Estimated by a model fitted to DFT

estimated r2SCAN+rVV10 predicts that Mg (0001) [P63/mmc]/NaI (110) [Fm-3m] (remark: this method failed a lab check: work of separation) has a work of separation W_sep of 0.23 J m⁻².

estimated r2SCAN+rVV10 gives NiS (11-20) [R3m]/Ga2Se3 (010) [Cc] (remark: this method failed a lab check: work of separation) a work of separation W_sep of 0.94 J m⁻².

estimated r2SCAN+rVV10 predicts that Nb5Si3 (100) [I4/mcm]/HfO2 (010) [Pbca] (remark: this method failed a lab check: work of separation) has a work of separation W_sep of 2.19 J m⁻².

estimated r2SCAN+rVV10 gives Pnma IrSi(010) on P63/mmc Er(10-10) a work of separation W_sep of 4.02 J m⁻².